Estimates, from a fitted model

For each compound: ML-estimated nanoindentation hardness [GPa]; ML-estimated Debye temperature [kelvins]
Mo1.55Pt0.45: 7.8 356
titanium aluminum tin carbide Ti2Al0.8Sn0.2C: 5.4 649
Ce0.03Zr0.97C: 25.9 684
Al3Ga4 intermetallic: 3.16 320
Ag2.85Na0.15AsO4 (R3c): 2.09 202
barium strontium telluride Ba2SrTe3: 1.26 179
La2Nb4Ru intermetallic: 3.70 210
hafnium thallium silver selenide HfTl2Ag4Se5: 0.96 141
aluminum gallium silver iodide Al0.95Ga0.05Ag3I6 (P21/c, no. 14): 0.89 101
Pt0.96Au0.04 intermetallic: 0.94 234
Sb12Te (R-3m, no. 166): 0.89 189
potassium praseodymium copper selenide KPr2CuSe4 (Cmcm, no. 63): 2.10 218
holmium terbium boride Ho0.9Tb0.1B4.2: 24.9 703
barium erbium antimonide Ba2.99Er0.01Sb2: 1.35 158
Mo0.5Ta0.5 intermetallic: 4.24 323
yttrium indium oxide Y3In5O12 (Ia-3d, no. 230): 10.1 458